# Machine-learning estimates (not simulated directly)

ML-r2SCAN meta-GGA run on Ca2ScS3 (P-3m1) finished: plasma energy = 3.1 eV
ML-r2SCAN meta-GGA run on CsAl2I7 (Pnma) finished: CBM effective mass = 1.2 m_e